These calculated values have been blurred a little, so none is exact.

Modelling the AlN/GaN(0001) interface with approximate HSE06, one finds that the valence band offset of AlN with respect to GaN is about -0.57 eV.
Turning to the Ge/Si(110) heterojunction, the approximate r2SCAN valence band offset of Ge with respect to Si amounts to about 0.9 eV.
Here the valence band offset of InAs with respect to GaSb for the InAs/GaSb(001) interface is given by approximate HSE06 as -0.44 eV.
The short answer is that the approximate r2SCAN valence band offset of AlAs with respect to GaAs for the AlAs/GaAs(001) interface is about -0.63 eV.
According to approximate HSE06, the valence band offset of Si0.75Ge0.25 with respect to Si for the Si0.75Ge0.25/Si(001) heterointerface (remark: the alloy is an ordered stand-in) equals 0.2 eV.
For the Si0.5Ge0.5/Si(001) heterointerface (remark: the alloy is an ordered stand-in), the valence band offset of Si0.5Ge0.5 with respect to Si at the approximate HSE06 level of theory is 0.43 eV.
